Surrogate-model predictions

- tetragonal BiOBr(001) on a β-In₂S₃(001) substrate: ML-estimated r2SCAN+rVV10 interfacial work of separation 0.32 J m-2
- cubic PtAl(111) on a hexagonal perovskite Ba₅Nb₄O₁₅(0001) substrate: ML-estimated r2SCAN+rVV10 (remark: this method failed a lab check: work of separation) interfacial work of separation 1.13 J m-2